Predictions of a model fitted to DFT for real and hypothetical materials (not calculations)

[ML-r²SCAN+rVV10 with HSE06 band edges] P2/c InNbO4(010) on P42/mnm SnO2(100): barrier height for holes going from InNbO4 to SnO2 = 0.5 eV
[ML-r²SCAN+rVV10 with HSE06 band edges] film of cubic InSb(110) on cubic SiC2N4(100), coincidence cell 4: barrier height for holes going from InSb to SiC2N4 = 2.1 eV
[ML-r²SCAN+rVV10 with HSE06 band edges] R-3m YOF(0001) on P4mm BaTiO3(110): barrier height for holes going from YOF to BaTiO3 = -0.4 eV
[ML-r²SCAN+rVV10 with HSE06 band edges] I-42m Cu2CdGeTe4(110) on I-42d CuGaS2(101): barrier height for holes going from Cu2CdGeTe4 to CuGaS2 = 0.6 eV
[ML-r²SCAN+rVV10 with HSE06 band edges] film of orthorhombic Bi2S3(100) on tetragonal PtS(101): barrier height for holes going from Bi2S3 to PtS = -0.9 eV
[ML-r²SCAN+rVV10 with HSE06 band edges] film of cubic SrO(100) on rhombohedral Ga2O3(10-11), coincidence cell 3: barrier height for holes going from SrO to Ga2O3 = 1.9 eV
[ML-r²SCAN+rVV10 with HSE06 band edges] film of cubic AlP(110) on trigonal BaMg2Bi2(10-11): barrier height for holes going from AlP to BaMg2Bi2 = -1.7 eV
[ML-r²SCAN+rVV10 with HSE06 band edges] film of cubic ZrO2(110) on tetragonal Si3Ge(110) [diamond structure (100)]: barrier height for holes going from ZrO2 to Si3Ge = -4.0 eV
[ML-r²SCAN+rVV10 with HSE06 band edges] film of cubic BaSe(100) on cubic GeTe(100): barrier height for holes going from BaSe to GeTe = -1.7 eV
[ML-r²SCAN+rVV10 with HSE06 band edges] film of cubic AlAs(110) on monoclinic MgWO4(110): barrier height for holes going from AlAs to MgWO4 = 3.7 eV
[ML-r²SCAN+rVV10 with HSE06 band edges] film of cubic BeTe(110) on orthorhombic YF3(111): barrier height for holes going from BeTe to YF3 = 6.3 eV
[ML-r²SCAN+rVV10 with HSE06 band edges] P2/c InTaO4(110) on Pca21 ZrO2(110), fit 3: barrier height for holes going from InTaO4 to ZrO2 = -0.3 eV